Estimates, from a fitted model

ML-estimated bandgap [electron-volts]
GaRhO3: 2.1
BiCdO2: 1.6
LiFeSe2: 0.64
Ge2In2SeTe4: 0.8
Li0.95Na0.05Ta3Bi4O12: 3.5
BaGa2Sn0.9Si0.1S6: 3.0
Cd2YNbO6: 3.4
In0.42Ga0.58CuSe2: 1.3
Al0.3Ga1.7GeO5: 5.4
EuAg2GeSe4: 1.8
Pb0.1Ba0.9Se3: 1.5
Cu2CdGeS3.96Se0.04: 2.0
GeBi3.96Sb0.04Te7: 0.20
K2CdGeTe4: 1.4
SnHfSe3: 1.0
BiOBr0.9F0.1 [P4/nmm]: 2.8
ZrAg2PbS4: 1.4
SbO4: 3.0
Bi0.9Ce0.1Cl3: 3.0
CsNbP2Se8 [C2/m, monoclinic]: 1.6
Li2EuPS4: 2.5
CuGa0.76In0.24S2: 2.1
Cs7AlHg3Cl16: 3.8
SbTeBr: 1.4